formula	symmetry	case	functional	formation energy of a close antisite pair [eV]
tetragonal SnHgK₂Te₄	I-4	potassium–tin anti-site defect pair, charge: 0	ML-r²SCAN+rVV10	2.35
BaVS2	P63/mmc	V and Ba on each other's sites, charge: 0	ML-DFT (r2SCAN)	3.41
KSn$_2$Ge$_3$	Amm2, #38	Sn–Ge antisite pair, charge: 0	ML-DFT (r2SCAN)	0.12
CsRb$_2$TlIn$_2$O$_6$	P1, #1	Cs–Tl antisite pair, charge: 0	ML-DFT (r2SCAN)	1.80